Machine-learning estimates, not calculations

Within ML-r²SCAN+rVV10, a tetragonal ThOS(001)/monoclinic Ba2Bi2O5(100) junction is found to have a W_sep of 0.7 J m⁻². Within ML-r²SCAN+rVV10, a hexagonal BaAgP(10-10)/tetragonal MgF2(100) junction is found to have a W_sep of 0.3 J m⁻². a tetragonal V8N(100)/cubic InAs(110) junction was studied in ML-r²SCAN+rVV10 (remark: this method failed a lab check: work of separation), where its W_sep equals 3 J m⁻². Within ML-r²SCAN+rVV10, a tetragonal TaO2(100)/tetragonal SnO2(110) junction (remark: this method failed a lab check: work of separation) is found to have a W_sep of 1.9 J m⁻².